All values below are estimates from a machine-learned model of what the named method would give, not calculations or measurements. Some random noise has been added.

Turning to the Ba_Mg substitutional defect and a vacancy on the Mg sublattice in adjacent positions in the MgO lattice, the ML-predicted HSE06 binding energy (cost of moving the two defects far apart, all species neutral) amounts to 1.0 eV.
The ML-predicted HSE06 functional places the pairing energy (isolated neutral defects minus neutral pair, positive if bound) for a pair of adjacent defects in hafnon, HfSiO4 comprising an interstitial Al atom and a single Cu atom replacing Hf at 9.5 eV.
For an interstitial O atom immediately neighbouring Se substituting for O in wurtzite ZnO, the neutral-pair binding energy (positive when the pair is more stable than its separate neutral parts) expected from ML-predicted HSE06 is about -0.2 eV.
Density functional theory with ML-predicted HSE06 puts the pair dissociation energy (energy needed to split the neutral pair into isolated neutral defects) for one Cu atom in an interstitial position next to H substituting for O in Al2O3 (R-3c) at 3.89 eV.
This section concerns a single Cu atom replacing Sc next to substitutional Re on the Sc site in bixbyite Sc2O3 (remark: all defects neutral), whose pair binding energy in ML-predicted HSE06 is about 1.5 eV.
Method: ML-predicted HSE06; property: pairwise binding energy; structure: the nearest-neighbour configuration of an interstitial Zn atom and one Zr atom in an interstitial position in C (Fd-3m) (remark: all defects neutral); value: 5.1 eV.
According to ML-predicted HSE06, the pair dissociation energy (energy needed to split the neutral pair into isolated neutral defects) for Au substituting for Ga as a nearest neighbour of one Nb atom in an interstitial position in zinc-blende GaAs equals 2.1 eV.
The ML-predicted HSE06 result for the neutral complex binding energy of interstitial Cl with a single Sc interstitial as its nearest neighbour in Sc2O3 (Ia-3) is 5.08 eV.
For the pair binding energy (energy of the isolated neutral defects minus that of the neutral pair) for In0.5Ga0.5As, with In and Ga in alternate (001) planes (the real alloy is mostly random) containing the Sb-on-Ga substitution and Ge occupying one In site as nearest neighbours, the ML-predicted HSE06 value is about 0.5 eV.
The entry for rutile SnO2 with one Ag atom in an interstitial position sitting right next to substitutional Ru on the Sn site records the ML-predicted HSE06 defect-pair binding energy (all species neutral, positive for attraction) as 2.3 eV.
Modelling N on the O sublattice and substitutional As on the Si site side by side in HfSiO4 with ML-predicted HSE06, one finds that the binding energy (drop in energy from two distant neutral defects to one neutral pair) is about 4.7 eV.
In ML-predicted HSE06, the neutral-pair binding energy (positive when the pair is more stable than its separate neutral parts) associated with the nearest-neighbour configuration of the C monovacancy and one Te atom in place of a host C atom in 3C-SiC is 2.69 eV.
For a single Sc atom replacing Ga directly beside the Nb_i defect in zinc-blende GaP, the pair binding energy (energy of the isolated neutral defects minus that of the neutral pair) at the ML-predicted HSE06 level of theory is about 1.35 eV.
We consider interstitial Au with one B atom in an interstitial position as its nearest neighbour in β-Ga2O3, for which the ML-predicted HSE06 defect-pair binding energy (all species neutral, positive for attraction) is 0.8 eV.
The ML-predicted HSE06 pair stabilization energy (energy saved by combining two neutral defects into a neutral complex) for Al substituting for W in the first coordination shell of one Fe atom in place of a host W atom in WSe2 (P63/mmc) is about 0.91 eV.
Density functional theory with ML-predicted HSE06 puts the defect binding energy (pair and separate parts all uncharged, positive means bound) for Si occupying one O site in the first coordination shell of interstitial Cl in fluorite CeO2 at about 0.7 eV.
